## Te3Ir5 (space group Cmmm, No. 65)
ML-r2SCAN results
plasma energy: 3.6 eV

## LaPd2Au3 (space group P6/mmm, No. 191)
ML-r2SCAN results
plasma energy: 4.2 eV